| Formula | Space group | Case | Theory | Remark | CBM depth below vacuum [eV] |
|---|---|---|---|---|---|
| triclinic Cu<sub>5</sub>LuBa<sub>2</sub>Se<sub>6</sub> | P1, triclinic | (01-1) slab, from the bulk band edges | ML-DFT-HSE06 | - | 2.86 |
| tetragonal HfMg<sub>2</sub>O<sub>4</sub> | I4<sub>1</sub>/acd, tetragonal | (110) slab, from the bulk band edges | ML-r2SCAN+U | - | 1.50 |
| BaSeO3 | P21/m | (010) surface, from the bulk band edges | ML-DFT-HSE06 | - | 1.76 |
| magnesium phosphate-III | - | (100) slab, from the bulk band edges | ML-DFT-r2SCAN | - | 2.19 |
| monoclinic nickel molybdate | P2/c, monoclinic | (010) slab, from the bulk band edges | ML-DFT-HSE06 | - | 4.15 |
| KNd$_2$CuS$_4$ | #63 | (100) surface, from the bulk band edges | ML-DFT-r2SCAN | 4f levels left out | 3.44 |
| monoclinic Zn<sub>3</sub>Na<sub>2</sub>F<sub>8</sub> | C2/m, monoclinic | (100) slab, from the bulk band edges | ML-DFT-HSE06 | - | 1.29 |
| monoclinic indium oxide | C2/m, monoclinic | (100) slab, from the bulk band edges | ML-DFT-HSE06 | - | 4.77 |